Estimated by a model fitted to DFT

{"formula": "monoclinic hafnium oxide", "case": "interstitial H adjacent to substitutional Br on the O site (H_i–Br_O)", "xc": "ML-estimated HSE06", "remark": "shallow levels aren't counted", "transition level (4+/2+) above Ev [eV]": 0.55}
{"formula": "monoclinic gallium oxide", "case": "interstitial Ga adjacent to antisite O on the Ga sublattice (Ga_i–O_Ga)", "xc": "ML-predicted HSE06", "remark": "shallow levels aren't counted", "double donor level (2+/+) above Ev [eV]": 2.64}
{"formula": "α-tin monoxide", "sg": "P4/nmm", "case": "substitutional Si on the Sn site adjacent to substitutional P on the O site (Si_Sn–P_O)", "xc": "estimated HSE06", "remark": "shallow levels aren't counted", "donor level (+/0) above Ev [eV]": 0.22}
{"formula": "rutile germanium dioxide", "case": "substitutional W on the Ge site adjacent to substitutional Cd on the Ge site (W_Ge–Cd_Ge)", "xc": "ML-estimated HSE06", "remark": "shallow levels aren't counted", "acceptor level (0/−) above Ev [eV]": 3.47}